Properties predicted by machine learning for known or invented materials (not simulated directly):

## AgAuF₄ (I4/mcm), oxygen replacing fluorine (O_F)
ML-hybrid DFT (HSE06) results
remark: further charges may be stable
transition level ε(0/1-) measured from the VBM: 1.89 eV

## Cu₂HgSiO₃Sb (Cm), arsenic replacing silicon (As_Si)
ML-hybrid DFT (HSE06) results
remark: further charges may be stable
transition level ε(0/1-) measured from the VBM: 0.54 eV

## SiSeS (P2₁/c), nitrogen replacing selenium (N_Se)
ML-DD-RSH-CAM results
remark: further charges may be stable
transition level ε(0/1-) measured from the VBM: 1.38 eV

## BaRa₃Sn₃O₁₀ (R3̄), iron replacing tin (Fe_Sn)
ML-r2SCAN with HSE06 band edges results
remark: further charges may be stable
transition level ε(0/1-) measured from the VBM: 1.79 eV

## ordered Ba₀.₅Ca₀.₅F₂ (Cmc2₁), hydrogen interstitial (Hᵢ)
ML-hybrid DFT (HSE06) results
remark: further charges may be stable
transition level ε(0/1-) measured from the VBM: 6.10 eV

## HfO₂ (Cc), nitrogen replacing oxygen (N_O)
ML-hybrid DFT (HSE06) results
remark: further charges may be stable
transition level ε(0/1-) measured from the VBM: 2.17 eV

## Tl₂Zr₃OF₁₂ (R3̄m), cobalt replacing zirconium (Co_Zr)
ML-r2SCAN with HSE06 band edges results
remark: further charges may be stable
transition level ε(0/1-) measured from the VBM: 1.58 eV

## ordered Cd₀.₅Zn₀.₅Te (I4̄2d), lithium replacing zinc (Li_Zn)
ML-hybrid DFT (HSE06) results
remark: further charges may be stable
transition level ε(0/1-) measured from the VBM: 0.03 eV

## IrSb2 (P21/c), Sn on Sb's site
ML-DD-RSH-CAM results
remark: further charges may be stable
transition level ε(0/1-) measured from the VBM: 0.00 eV

## trirutile MgTa₂O₆, sulfur replacing oxygen (S_O)
ML-hybrid DFT (HSE06) results
remark: further charges may be stable
transition level ε(0/1-) measured from the VBM: 4.15 eV

## HfNiSn (F-43m), N on Sn's site
ML-hybrid DFT (HSE06) results
remark: further charges may be stable
transition level ε(0/1-) measured from the VBM: 0.25 eV

## MgGe2P2 (P42mc), Mg vacancy
ML-hybrid DFT (HSE06) results
remark: further charges may be stable
transition level ε(0/1-) measured from the VBM: 0.17 eV

## Sc₃GaS₆ (R3), sulfur-on-gallium antisite defect (S_Ga)
ML-r2SCAN with HSE06 band edges results
remark: further charges may be stable
transition level ε(0/1-) measured from the VBM: 0.95 eV

## Sc(SeO₃)(OH) (P1̄), hydrogen self-interstitial (Hᵢ)
ML-r2SCAN with HSE06 band edges results
remark: further charges may be stable
transition level ε(0/1-) measured from the VBM: 3.48 eV

## WS₂ (P6₃/mmc), tungsten-site vacancy (V_W)
ML-hybrid DFT (HSE06) results
remark: further charges may be stable
transition level ε(0/1-) measured from the VBM: 0.41 eV

## SrS₃ (Aea2), arsenic replacing sulfur (As_S)
ML-DD-RSH-CAM results
remark: further charges may be stable
transition level ε(0/1-) measured from the VBM: 1.35 eV